Machine-learning estimates, not calculations

When Au_i migration in BAs (space group F-43m, no. 216) (zinc-blende, 1+ charge state) is calculated with ML-DFT (r2SCAN), the migration barrier is 1.24 eV.
We ran ML-DFT (r2SCAN) on As migration by the interstitial mechanism in ZrSiO4 (space group I41/amd) (zircon-type, charge -1) and found that its migration barrier is 0.62 eV.
We ran ML-predicted DFT (r2SCAN) on Se_i migration in ordered Si0.5Ge0.5 (space group F-43m, no. 216) (ordered zinc-blende, 2+ charge state) and found that its migration barrier is 1.58 eV.
We ran ML-predicted hybrid DFT (HSE06) on diffusion of Sc-site La via Sc vacancies in Sc2O3 (space group Ia-3, no. 206) (bixbyite, 3- charge state) and found that its migration barrier is 2.8 eV.
When Mo migration by the interstitial mechanism in GaSb (space group F-43m) (zinc-blende, charge 0) is calculated with ML-DFT (r2SCAN), the migration barrier is 0.92 eV.
We ran ML-estimated DFT (r2SCAN) on Mn migration by the interstitial mechanism in Si3N4 (space group P63/m) (β-phase, charge +1) and found that its migration barrier is 0.31 eV.
When Pd_i migration in WS2 (space group P6_3/mmc, no. 194) (bulk 2H, 1+ charge state) is calculated with estimated DFT (r2SCAN), the migration barrier is 0.71 eV.
We ran estimated DFT (r2SCAN) on W migration by the vacancy mechanism in TiC (space group Fm-3m) (rock-salt, on C's site, paired with a vacancy of C) and found that its migration barrier is 4.59 eV.
When Cu_i migration in Al2O3 (space group R-3c, no. 167) (corundum, neutral charge state) is calculated with ML-predicted DFT (r2SCAN), the migration barrier is 1.59 eV.
When F_i migration in ZnO (space group P6_3mc, no. 186) (wurtzite, 1+ charge state) is calculated with ML-predicted hybrid DFT (HSE06), the migration barrier is 1.84 eV.
We ran surrogate hybrid DFT (HSE06) on Pd_i migration in HfO2 (space group Pca2_1, no. 29) (polar orthorhombic, 3+ charge state) and found that its migration barrier is 2.8 eV.
When Pd_i migration in ZnSe (space group F-43m, no. 216) (zinc-blende, neutral charge state) is calculated with surrogate DFT (r2SCAN), the migration barrier is 0.4 eV.
When Ar_i migration in ZrO2 (space group P4_2/nmc, no. 137) (tetragonal, neutral charge state) is calculated with ML-estimated DFT (r2SCAN), the migration barrier is 1.17 eV.
When As_i migration in CaF2 (space group Fm-3m, no. 225) (fluorite-type, 1- charge state) is calculated with surrogate DFT (r2SCAN), the migration barrier is 0.65 eV.
When Y_i migration in La2O3 (space group P-3m1, no. 164) (hexagonal, 3+ charge state) is calculated with ML-predicted hybrid DFT (HSE06), the migration barrier is 1.59 eV.
We ran ML-DFT (r2SCAN) on Pd_i migration in InP (space group F-43m, no. 216) (zinc-blende, 2+ charge state) and found that its migration barrier is 0.82 eV.
When Pt_i migration in LaAlO3 (space group R-3c, no. 167) (rhombohedral, neutral charge state) is calculated with ML-predicted DFT (r2SCAN), the migration barrier is 1.33 eV.
When diffusion of C-site Ru via C vacancies in SiC (space group F-43m, no. 216) (3C, 1- charge state) is calculated with surrogate DFT (r2SCAN), the migration barrier is 4.31 eV.
When diffusion of O-site Se via O vacancies in Y3Al5O12 (space group Ia-3d, no. 230) (garnet, 2+ charge state) is calculated with ML-predicted DFT (r2SCAN), the migration barrier is 2.19 eV.
We ran ML-DFT (r2SCAN) on W_i migration in ZnTe (space group F-43m, no. 216) (zinc-blende, 3+ charge state) and found that its migration barrier is 1.38 eV.
We ran surrogate DFT (r2SCAN) on Ti migration by the interstitial mechanism in In2O3 (space group Ia-3) (bixbyite, charge +3) and found that its migration barrier is 1.47 eV.
We ran ML-hybrid DFT (HSE06) on diffusion of Zn-site Be via Zn vacancies in ZnS (space group F-43m, no. 216) (zinc-blende, 2- charge state) and found that its migration barrier is 1.58 eV.
We ran ML-predicted hybrid DFT (HSE06) on C_i migration in Ga2O3 (space group C2/m, no. 12) (β-phase, 2+ charge state) and found that its migration barrier is 1.42 eV.
We ran ML-predicted DFT (r2SCAN) on Fe migration by the interstitial mechanism in Cu2O (space group Pn-3m) (cuprite, charge +3) and found that its migration barrier is 0.39 eV.